According to an ML model of the study of adsorption in HSE06+D4 (starting from r²SCAN's structures), a (0001)-oriented surface of hexagonal Ga27Ir4Rh2Ru3 in P6_3/mmc has an adsorption energy of C by HSE06+D4 of 3.5 eV.